Calculated results with some random noise added

Q: What does approximate HSE06 give for Zr on Hf's site next to Zr on Hf's site in HfO2 (Pca21)?
A: The binding energy (Zr_Hf× + Zr_Hf× ⇌ (Zr_Hf–Zr_Hf)×, positive means attraction) is 0.17 eV.